All values below are estimates from a machine-learned model of what the named method would give, not calculations or measurements. Some random noise has been added.

The surrogate HSE06 number for the interstitial trapping energy (energy before capture minus energy after, neutral charge states throughout) of the complex formed when an extra Cu atom between lattice sites joins a monovacancy with two Sb substituted in its first shell in diamond-cubic Ge (Fd-3m) is about 3.0 eV.
We consider Zn_i–Fe_i in zincblende SiGe (an ordered alloy), for which the surrogate HSE06 complex binding energy for neutral pair from neutral constituents (positive means attraction) is about 0.9 eV.
With exchange and correlation described by surrogate HSE06, the incremental interstitial binding energy for the defect in Ge made by adding the Pd interstitial to a cluster of four Al substituted next to a vacancy (remark: all defects neutral) is 2.8 eV.
In the case of Ga on Ge's site next to Te on Ge's site in diamond-cubic Ge (Fd-3m), the pair binding energy for neutral defects (energy released on pairing) from surrogate HSE06 is about 1.73 eV.
For the complex formed when an interstitial Cu atom joins the dopant-decorated vacancy PV in germanium (Ge), surrogate HSE06 gives the interstitial binding energy (relative to the existing neutral cluster and a distant neutral interstitial, positive if bound) as 3.9 eV.
Modelling an interstitial Au atom complexed with Si-site Cu in zinc-blende Si0.5Ge0.5 (alloy with ordered site occupancy) with surrogate HSE06, one finds that the Eb for neutral pair from neutral constituents (energy cost of separating the pair) is 1.5 eV.
Turning to a vacancy decorated with four In on adjacent substitutional sites in diamond cubic silicon, the surrogate HSE06 total association energy (energy released when the vacancy and all dopants come together, all species neutral) amounts to 6.6 eV.
